# ML estimates (not first-principles results)

compound  symmetry  system  functional  effective mass of electrons [m_e]
ZrAs2O7  P2_1  -  ML-DFT (r2SCAN)  0.87
C5H10CuO6  P2_1  -  ML-r2SCAN+rVV10  22.5
SrFeOTe  Cmc2_1  -  ML-DFT (r2SCAN)  2.8
CoHfS3  P2_1/m  -  ML-r2SCAN+rVV10  1.38
ScAlInGaHg2Se8  P-1  -  ML-r2SCAN+rVV10  0.243
Ni7Mn23O40  P-1  -  ML-r2SCAN+U  2.54
Sr3PbSe2S2  P1  -  ML-r2SCAN+rVV10  0.37
ordered Mg0.5Hg0.25Cd0.25Se  P-4m2  -  ML-r2SCAN+rVV10  0.151
C8H8Br2  P2_1/c  -  ML-r2SCAN+rVV10  2.69
Fr2NaYCl6  Fm-3m  -  ML-r2SCAN+rVV10  1.79
RhSeBr  R3m  -  ML-DFT (r2SCAN)  0.75
Cs2CdBr3Cl  Immm  -  ML-r2SCAN+rVV10  0.42
RuOF2  P2_1  -  ML-DFT (r2SCAN)  2.68
Ba2CaAg2S4  P3m1  -  ML-r2SCAN+rVV10  0.39
GeC  Pbca  carriers: both  ML-HSE06 with spin-orbit coupling where it matters, over all directions  0.32
InGe2TaO8  Immm  -  ML-DFT (r2SCAN)  0.50